Surrogate-model predictions

estimated HSE06 gives P on N's site next to interstitial N in wurtzite AlN (P63mc) an E_bind (Fermi level in the middle of the gap, energy cost of separating the pair) of 0.63 eV.
ML-estimated HSE06 predicts that the Mg–Ti complex (Mg_Zn–Ti_Zn) in cubic ZnS has an E_bind (Mg_Zn⁰ + Ti_Zn⁺² → (Mg_Zn-Ti_Zn)⁺², energy cost of separating the pair) of 0.06 eV.
surrogate HSE06 predicts that migration of the Cu interstitial in TiSrO3 (I4/mcm) (tetragonal, charge state +3) has a migration barrier of 1.99 eV.
ML-predicted HSE06 predicts that the Se–Be complex (Se_O–Be_i) in wurtzite BeO (P63mc) (remark: shallow levels aren't counted) has a (+2/0) thermodynamic transition level above the valence band edge of 6.2 eV.
surrogate HSE06 predicts that the Sn–Cr complex (Sn_In–Cr_i) in bixbyite In2O3 (Ia-3) has an E_bind (Sn_In⁺¹ + Cr_i⁺¹ → (Sn_In-Cr_i)⁺², energy cost of separating the pair) of -0.39 eV.
estimated HSE06 gives vacancy-mediated La diffusion on the Ga sublattice in Ga2O3 (C2/m) (β-phase, charge state -3) a migration barrier of 2.32 eV.
estimated HSE06 predicts that a hafnium divacancy (V_Hf–V_Hf) in monoclinic HfO2 (P21/c) (remark: shallow levels aren't counted) has a (-3/-4) thermodynamic transition level above the valence band edge of 2.26 eV.
surrogate HSE06 predicts that the B–Y complex (B_Si–Y_Si) in alpha-quartz SiO2 (P3221) has an E_bind (B_Si⁰ + Y_Si⁺¹ → (B_Si-Y_Si)⁺¹, energy cost of separating the pair) of 2 eV.